Neural-network predictions (not first-principles results).

## TiAu6Ru (space group Amm2)
ML-DFT-r2SCAN results
ρλ: 18 ×10⁻¹⁶ Ω m²